A fitted model's guesses for materials that may not exist

AlPdRbF₆ [Pnma, No. 62]
functional: ML-DFT-HSE06
optical dielectric constant: 2.24